Estimates, from a fitted model

# ML-estimated total thermal conductivity [W/(m K)]; ML-estimated melting point [K]; ML-estimated highest Raman-active frequency [cm^-1]
K$_3$Bi$_2$I$_6$Cl$_3$: 0.276 754 216
Ta$_2$PtS$_6$: 14.9 1594 411
R3m Tl$_3$YO$_3$: 1.20 1065 492
Nb$_{0.9}$Ti$_{0.1}$As: 6.1 2034 304
Ba$_2$Ge$_2$K$_2$Se$_7$: 0.72 1068 306
Li$_2$HgO$_2$: 4.37 1091 739
CsLi$_2$Br$_3$: 0.63 775 229
Mo2.06Se0.5S2.5: 3.84 1523 438
RbInTe$_2$: 0.94 1044 179
MgCuBi: 25.9 949 206
I$\bar{4}$2d CdAlP$_2$: 8.6 1507 440
KYMo0.75W1.25O8: 2.78 1482 948
NaPd$_2$: 51 1303 247
BiCdLi: 2.51 718 203
AgGa$_5$O$_8$: 5.6 1707 792
Ca1.004Sr0.0982Mg0.8838Al0.011Mn0.003C2O6: 4.84 1321 1481